Estimates for ideal, clean interfaces

ML-predicted r2SCAN+rVV10 predicts that TmIn3(111) [Pm-3m] with a ZrC(100) [Fm-3m] overlayer has a work of separation of 1.74 J/m².

ML-predicted r2SCAN+rVV10 gives CdCN2(01-12) [R-3m] with a Ta2Si(112) [I4/mcm] overlayer (remark: this method failed a lab check: work of separation) a work of separation of 2.09 J/m².

ML-predicted r2SCAN+rVV10 predicts that BaAl2O4(10-10) [P6322] with a Ca(111) [Fm-3m] overlayer (remark: this method failed a lab check: work of separation) has a work of separation of 1.68 J/m².

ML-predicted r2SCAN+rVV10 gives Zr5Te6(10-10) [P-3m1] with a PdTe2(0001) [P-3m1] overlayer a work of separation of 0.84 J/m².

ML-predicted r2SCAN+rVV10 predicts that HfW2(111) [Fd-3m] with a Cu3Au(110) [Pm-3m] overlayer has a work of separation of 4.33 J/m².

ML-predicted r2SCAN+rVV10 predicts that Fd-3m NdMg2(110) on P63/mmc TaS2(0001) has a work of separation of 2.25 J/m².

ML-predicted r2SCAN+rVV10 predicts that the Ti(0001)/Ta2Si(112) interface (remark: this method has passed no lab check, and failed one on pairs that react) has a work of separation of 4.65 J/m².

ML-predicted r2SCAN+rVV10 gives Cmcm Nb2B3(010) on Pm-3m YbIn(110) a work of separation of 3.09 J/m².

ML-predicted r2SCAN+rVV10 predicts that CoGe(001) [C2/m] with a Nb3Sn(100) [Pm-3n] overlayer has a work of separation of 4.26 J/m².

ML-predicted r2SCAN+rVV10 gives P-6m2 WC(10-11) on P63/m Si3N4(10-10) (remark: this method failed a lab check: work of separation) a work of separation of 4.04 J/m².

ML-predicted r2SCAN+rVV10 predicts that Th2N2Te(101) [I4/mmm] with a Cu(110) [Fm-3m] overlayer (remark: this method failed a lab check: work of separation) has a work of separation of 1.47 J/m².

ML-predicted r2SCAN+rVV10 gives the Rh(001)/HfC(001) interface (remark: this method has passed no lab check, and failed one on pairs that react) a work of separation of 3.87 J/m².

ML-predicted r2SCAN+rVV10 gives MoSe2(0001) [P63/mmc] with a Ca2Si(001) [Pnma] overlayer a work of separation of 0.76 J/m².

ML-predicted r2SCAN+rVV10 gives the V(110)/Mo-terminated Mo2B(001) interface (remark: this method has passed no lab check, and failed one on pairs that react) a work of separation of 5.65 J/m².

ML-predicted r2SCAN+rVV10 gives KErTe2(10-14) [R-3m] with a Ru(10-11) [P63/mmc] overlayer (remark: this method failed a lab check: work of separation) a work of separation of 1.76 J/m².

ML-predicted r2SCAN+rVV10 predicts that SrSn(010) [Cmcm] with an Au(111) [Fm-3m] overlayer has a work of separation of 1.56 J/m².